Rough figures, taken from calculations and perturbed at random

Within approximate HSE06, the Sc_Hf-Ti_Hf complex in monoclinic HfO2 is found to have a location of ε(-2/-3) above the valence band edge of 5.92 eV. The N_C-P_Si pair in 3C-SiC was studied in approximate HSE06, where its binding energy (positive if they attract) (N_C(+1) + P_Si(+1) → N_C–P_Si(+2)) equals -1.23 eV. The nearest-neighbour pair of the O interstitial and Mo on the In sublattice in bixbyite In2O3 was studied in approximate HSE06, where its energy of the +3/+1 transition above the valence band top equals 1.17 eV. The Ge_Al-Zr_Al complex in wurtzite AlN [P63mc] was studied in approximate HSE06 (remark: the host may rearrange around Ge_Al–Zr_Al(-2)), where its ε(-1/-2) referenced to the valence band edge equals 5.71 eV. Ta on Hf's site in HfZrO4 [Pc] (an ordered alloy) was studied in approximate HSE06, where its +1/0 ionization level above the VBM equals 5.07 eV. The Zn_Ga-Li_i complex in β-Ga2O3 was studied in approximate HSE06, where its pair binding energy for a Fermi level at the host's own trapped hole's level equals -0.04 eV. Sc on Zr's site next to a vacancy of O in monoclinic ZrO2 was studied in approximate HSE06, where its location of ε(0/-1) above the valence band edge equals 4.53 eV.